Estimated by a model fitted to DFT

With ML-predicted HSE06, we obtain for the B–Pt complex (BC–PtC) in 4H-silicon carbide [P6_3mc] (remark: shallow levels aren't counted) an ε(2+/+) − Ev of 0.44 eV. With surrogate HSE06, we obtain for the P–S complex (PO–SO) in bixbyite indium oxide [Ia-3] (remark: shallow levels aren't counted) an ε(3+/+) − Ev of 1.59 eV. With surrogate HSE06, we obtain for the F–Mo complex (FO–MoHf) in monoclinic hafnium oxide [P2_1/c] (remark: shallow levels aren't counted) an ε(3+/2+) − Ev of 2.28 eV. Calculations on the In–La complex (InGa–LaGa) in monoclinic gallium oxide with surrogate HSE06 (remark: shallow levels aren't counted) yield an ε(+/0) − Ev of 0.57 eV. Calculations on the Fe–Fe complex (Fe(i)–Fe(i)) in wurtzite beryllium oxide with surrogate HSE06 (remark: shallow levels aren't counted) yield an ε(3+/2+) − Ev of 2.69 eV. With ML-estimated HSE06, we obtain for the Te–Cr complex (Te(P)–Cr(i)) in ZB indium phosphide (remark: shallow levels aren't counted) an ε(2+/+) − Ev of 0.67 eV. Calculations on the Be–Sc complex (BeY–ScY) in cubic yttrium oxide with surrogate HSE06 (remark: shallow levels aren't counted) yield an ε(+/0) − Ev of 1.12 eV. Calculations on Ca on Ga's site next to Re on Ga's site in wurtzite GaN [P63mc] with estimated HSE06 (remark: shallow levels aren't counted) yield an ε(+/0) − Ev of 2.06 eV.